crystalline AlTc gate on Al2O3, interfacial oxygen 7 nm⁻² / ML-r2SCAN (remark: a learned potential made the glass; this method failed a lab check) / effective workfunction Φ_eff 4.70 eV
IrTl gate on Al2O3 / ML-r2SCAN (remark: a learned potential made the glass; this method failed a lab check) / effective workfunction Φ_eff 3.97 eV